Approximate values from a learned model for known or invented materials (not simulated directly)

Q: What does ML-r²SCAN give for Sr5Sn2 (C2/c)?
A: The electron-phonon resistivity at 300 K is 147 micro-ohm cm.

Q: What does ML-PBEsol give for orthorhombic Ca2Ni2Pt (Fdd2, orthorhombic)?
A: The electron-phonon resistivity at 300 K is 31 micro-ohm cm.

Q: What does ML-r²SCAN give for CaZnSi (P63/mmc)?
A: The electron-phonon resistivity at 300 K is 73 micro-ohm cm.

Task: estimate the ML-PBEsol with spin–orbit coupling result for tetragonal Ti3Mo (I4/mmm, tetragonal).
Answer: electron-phonon resistivity at 300 K 72 micro-ohm cm

Task: estimate the ML-PBEsol result for tetragonal Cu15Sb2As3P5 (P4/nmm, tetragonal).
Answer: electron-phonon resistivity at 300 K 25 micro-ohm cm

Task: estimate the ML-PBEsol with spin–orbit coupling result for orthorhombic PdAu6Al (Imm2, orthorhombic).
Answer: electron-phonon resistivity at 300 K 10 micro-ohm cm

Task: estimate the ML-r²SCAN result for tetragonal Hf5Ni4Sn (P4/m, tetragonal).
Answer: electron-phonon resistivity at 300 K 67 micro-ohm cm

Task: estimate the ML-r²SCAN result for rhombohedral Sc2AsSe (R-3m, rhombohedral).
Answer: electron-phonon resistivity at 300 K 20 micro-ohm cm

Task: estimate the ML-r²SCAN result for monoclinic Sc5P2Se4 (C2/m, monoclinic).
Answer: electron-phonon resistivity at 300 K 28 micro-ohm cm

Q: What does ML-r²SCAN give for BaPd2AlAs (P21/m)?
A: The electron-phonon resistivity at 300 K is 49 micro-ohm cm.

Q: What does ML-r²SCAN give for MgCuIr (P4322)?
A: The electron-phonon resistivity at 300 K is 26 micro-ohm cm.

Task: estimate the ML-r²SCAN result for monoclinic Bi2SbAsRh2O12 (Pm, monoclinic).
Answer: electron-phonon resistivity at 300 K 66 micro-ohm cm

Q: What does ML-r²SCAN give for hexagonal FeTi3N2 (P6_3/mmc, hexagonal)?
A: The electron-phonon resistivity at 300 K is 62 micro-ohm cm.

Task: estimate the ML-r²SCAN result for triclinic Ti3Zn4C5 (P1, triclinic).
Answer: electron-phonon resistivity at 300 K 30 micro-ohm cm

Q: What does ML-PBEsol with spin–orbit coupling give for tetragonal ThPd2Al2 (I4/mmm, tetragonal)?
A: The electron-phonon resistivity at 300 K is 25 micro-ohm cm.

Task: estimate the ML-r²SCAN result for hexagonal Y4Mg5InN5 (P6mm, hexagonal).
Answer: electron-phonon resistivity at 300 K 21 micro-ohm cm